Please note that all values here are machine-learned estimates of the indicated method's results, not actual calculations or measurements. Some random noise has been added.

The pairing energy (isolated neutral defects minus neutral pair, positive if bound) that ML-HSE06 assigns to one Ti atom in an interstitial position paired with Na at a site normally held by Hf at nearest-neighbour distance in HfO2 (Pca21) is about 8.0 eV.
The ML-r2SCAN+rVV10 value of the relaxed adhesion energy (work per area to split the interface, minimized over which surface keeps the impurity) for the Sb(0001)/wurtzite-type AlN(11-20) interface with 7.5 Cl atoms per square nanometre (remark: this method failed its lab check) is 0.8 J/m2.
Result for Nb(110) on Pb-ended tetragonal perovskite-type PbTiO3(100) with O impurities at 4.6e14 cm⁻² where the two meet (remark: not checked against measurements), ML-r2SCAN level, interfacial work of separation: 0.3 J/m2.
The ML-HSE06 prediction for the pair binding energy of the nearest-neighbour pair of an extra vanadium atom between lattice sites and Ca on the Si sublattice in 3C-SiC (remark: all defects neutral) is 3.19 eV.
